| formula | symmetry | system | functional | remark | result |
|---|---|---|---|---|---|
| Ba3Lu2O6 | I4/mmm | interstitial Zn | an ML model of the study of a defect (r²SCAN, against HSE06's band edges) | further charges may be stable | E_f(defect) at EF = (EV + EC)/2 for the most favorable chemical potentials 0.54 eV |
| Y3Au3Si8 | C2/m, No. 12 | - | ML-r2SCAN | - | estimated band gap 0.00 eV |
| ordered Hg0.5Cd0.5Te | P-4m2, No. 115 | - | ML-r²SCAN+D4 | - | formation energy per atom -0.36 eV/atom |
| Ag2GaBS4 | I-4, No. 82 | Ga monovacancy | ML-r²SCAN with HSE06 band edges | further charges may be stable | ε(−1/0) − Ev 0.79 eV |
| crystalline ReMo on a-ZrO2 | - | - | ML-r2SCAN | a learned potential made the glass | unrelaxed Wad 2.90 J m-2 |
| Al30Ga18Te28Se24 glass (at.%) | - | - | ML-r²SCAN+rVV10 | a learned potential made the glass | Young's modulus (Y) 40.1 GPa |
| Ca31Sb44S25 glass (at.%) | - | - | ML-r²SCAN+rVV10 | a learned potential made the glass | Young's modulus (Y) 36.4 GPa |
| amorphous SiO2/HfO2 interface with 3.6×10¹⁴ cations per cm² (50% Ba, 50% In) added as an oxide layer | - | - | ML-r2SCAN | a learned potential made the glass; this method failed a lab check; the HfO2 is largely crystalline | threshold voltage shift -0.909 V |
| CsAs2H2Cl13 | Amm2 | interstitial As | ML-r²SCAN+rVV10 with HSE06 band edges | further charges may be stable | ε(0/+1) − Ev 2.02 eV |
| Rb3Er2Br9 | R-3c, No. 167 | - | ML-r²SCAN and r²SCAN+rVV10 | - | static εr 7.3 |
| BaCrIO6 | P312, No. 149 | - | ML-r²SCANh | - | high-frequency dielectric constant ε∞ 3.45 |
| Mg2Ba6In | P-62m, No. 189 | (10-11) face | ML-RPBE | - | RPBE adsorption energy of N -1.12 eV |
| Ag2PO4 | P-1 | at 300 K | ML-r2SCAN | - | lattice contribution to thermal conductivity in the isotopically pure limit 1.15 W/m-K |
| HfIr3 (100) grown on ZnGa2O4 (100) | - | - | ML-r²SCAN+rVV10 | this method failed a lab check | work of separation W_sep 3.38 J m-2 |
| Na3Li3AsPO8 | P21 | - | ML-G0W0 with spin-orbit coupling | - | estimated band gap 7.81 eV |
| SnHf3O7 | P21/m, No. 11 | (10-1) face | ML-r2SCAN | - | specific surface energy 0.80 J m-2 |